Machine-learning estimates for possibly hypothetical materials (not calculations).

Calculations on TaGa2AsO4 (space group P-6m2) with ML-PBEsol+U yield a max. coupling kt² of 0.76 %.
With ML-r2SCAN, we obtain for NaLa3GeS7 (space group P63) a max. coupling kt² of 3.23 %.
Calculations on Mg9Nb6V2Zn3Se28 (space group I4mm) with ML-r2SCAN+U and HSE06 yield a max. coupling kt² of 0.41 %.
With ML-r2SCAN+rVV10 and r2SCAN, we obtain for BaCaZnSbAs (space group Cmc21) a max. coupling kt² of 1.07 %.